# Output of a DFT surrogate for known or invented materials (not simulated directly)

When migration of the gallium vacancy in Ta$_{6}$MnGa (Pm$\bar{3}$) (path: the easiest) is calculated with ML-r²SCAN on a learned potential's paths, the activation energy for migration is 2.25 eV.
When Hf migration by the interstitial mechanism in HfPdSe (F-43m) (path: the easiest) is calculated with ML-r²SCAN on a learned potential's paths, the activation energy for migration is 1.40 eV.
We ran ML-r²SCAN on a learned potential's paths on migration of the cadmium vacancy in MgCd$_{2}$O$_{3}$ (R$\bar{3}$m) (ion charge: 2, path: the easiest) and found that its activation energy for migration is 0.82 eV.
When migration of the calcium vacancy in CaTi$_{2}$O$_{4}$ (Cmcm) (ion charge: 2, path: the easiest) is calculated with ML-HSE06 on a learned potential's paths, the activation energy for migration is 1.53 eV.
We ran ML-r²SCAN on a learned potential's paths on migration of the zinc vacancy in ScAu$_{3}$Zn$_{2}$ (P$\bar{3}$m1) (path: the easiest) and found that its activation energy for migration is 0.50 eV.
We ran ML-r²SCAN on a learned potential's paths on migration of the magnesium interstitial in MgV$_{4}$NiO$_{12}$ (C2) (ion charge: 2, path: the easiest) and found that its activation energy for migration is 0.85 eV.
When migration of the nitrogen vacancy in Ga$_{3}$BN$_{4}$ (Cm) (ion charge: -3, path: the easiest) is calculated with ML-r²SCAN on a learned potential's paths, the activation energy for migration is 2.10 eV.
We ran ML-HSE06 on a learned potential's paths on Ca migration by the vacancy mechanism in CaO (Fm-3m) (charge: 2, path: the easiest) and found that its activation energy for migration is 1.98 eV.
When migration of the copper interstitial in RaCuScS$_{3}$ (Cmcm) (ion charge: 1, path: the easiest) is calculated with ML-HSE06 on a learned potential's paths, the activation energy for migration is 0.49 eV.
We ran ML-r²SCAN on a learned potential's paths on Mn migration by the vacancy mechanism in MnIn2 (I4/mcm) (path: the easiest) and found that its activation energy for migration is 0.91 eV.
We ran ML-r²SCAN on a learned potential's paths on O migration by the vacancy mechanism in CaTiO3 (R-3) (charge: -2, path: the easiest) and found that its activation energy for migration is 0.72 eV.
When migration of the tin vacancy in Zn$_{2}$SnP$_{28}$Pb (R$\bar{3}$) (ion charge: 2, path: the easiest) is calculated with ML-r²SCAN on a learned potential's paths, the activation energy for migration is 2.06 eV.
We ran ML-r²SCAN on a learned potential's paths on migration of the ruthenium interstitial in Ni$_{2}$Ru$_{5}$PtP$_{2}$ (P4/mbm) (path: the easiest) and found that its activation energy for migration is 0.71 eV.
We ran ML-r²SCAN+rVV10 on a learned potential's paths on migration of the barium interstitial in Ba$_{3}$SiO (Pnma) (ion charge: 2, path: the easiest) and found that its activation energy for migration is 0.07 eV.
We ran ML-r²SCAN on a learned potential's paths on migration of the praseodymium vacancy in PrCuSn (P6$_{3}$mc) (path: the easiest) and found that its activation energy for migration is 1.91 eV.
When migration of the manganese interstitial in Mn$_{5}$Al$_{8}$ (I$\bar{4}$3m) (path: the easiest) is calculated with ML-r²SCAN on a learned potential's paths, the activation energy for migration is 0.75 eV.
We ran ML-r²SCAN on a learned potential's paths on Zn migration by the interstitial mechanism in Zn5Ag3Ge2Pd10 (P4/mmm) (path: the easiest) and found that its activation energy for migration is 0.50 eV.
We ran ML-r²SCAN+rVV10 on a learned potential's paths on migration of the phosphorus interstitial in ordered GaSb$_{0.25}$P$_{0.75}$ (P$\bar{4}$3m) (path: the easiest) and found that its activation energy for migration is 0.83 eV.
We ran ML-HSE06 on a learned potential's paths on O migration by the vacancy mechanism in Al3CoGe3O12 (R-3) (charge: -2, path: the easiest) and found that its activation energy for migration is 1.52 eV.
We ran ML-r²SCAN on a learned potential's paths on Ti migration by the vacancy mechanism in Ti3MgRu2 (P4/mmm) (path: the easiest) and found that its activation energy for migration is 1.40 eV.
We ran ML-HSE06 on a learned potential's paths on migration of the lithium interstitial in LiSb$_{3}$O$_{8}$ (C2/c) (ion charge: 1, path: the easiest) and found that its activation energy for migration is 0.78 eV.
We ran ML-HSE06 on a learned potential's paths on Sr migration by the interstitial mechanism in SrAl2O(BO3)2 (R-3c) (charge: 2, path: the easiest) and found that its activation energy for migration is 1.21 eV.
We ran ML-r²SCAN on a learned potential's paths on migration of the nickel vacancy in BaIn$_{2}$Ni$_{9}$ (Pmm2) (path: the easiest) and found that its activation energy for migration is 1.16 eV.
When migration of the nitrogen vacancy in TaMoCN (Cm) (path: the easiest) is calculated with ML-r²SCAN on a learned potential's paths, the activation energy for migration is 3.78 eV.
We ran ML-HSE06 on a learned potential's paths on Te migration by the interstitial mechanism in GaAsTe (Pnma) (charge: 2, path: the easiest) and found that its activation energy for migration is 0.38 eV.
We ran ML-HSE06 on a learned potential's paths on migration of the titanium interstitial in Li$_{2}$Ti$_{2}$P$_{11}$ (Immm) (ion charge: 2, path: the easiest) and found that its activation energy for migration is 1.15 eV.
We ran ML-r²SCAN on a learned potential's paths on migration of the iron vacancy in Fe$_{3}$C$_{4}$ (P4/mnc) (path: the easiest) and found that its activation energy for migration is 1.63 eV.
We ran ML-HSE06 on a learned potential's paths on migration of the tantalum vacancy in Ba$_{7}$CdTa$_{32}$O$_{88}$ (P312) (ion charge: 1, path: the easiest) and found that its activation energy for migration is 2.71 eV.
We ran ML-r²SCAN on a learned potential's paths on Al migration by the vacancy mechanism in ReAlSi (I4mm) (path: the easiest) and found that its activation energy for migration is 1.42 eV.
When migration of the barium interstitial in BaTi$_{4}$O$_{9}$ (P$\bar{6}$c2) (ion charge: 2, path: the easiest) is calculated with ML-r²SCAN on a learned potential's paths, the activation energy for migration is 3.18 eV.
We ran ML-r²SCAN on a learned potential's paths on migration of the rhodium interstitial in Mg$_{2}$Rh$_{5}$SiB$_{2}$ (P4/mbm) (path: the easiest) and found that its activation energy for migration is 0.18 eV.
When migration of the tellurium interstitial in ordered Mg$_{0.5}$Cd$_{0.5}$Te (P$\bar{4}$m2) (path: the easiest) is calculated with ML-HSE06 on a learned potential's paths, the activation energy for migration is 0.26 eV.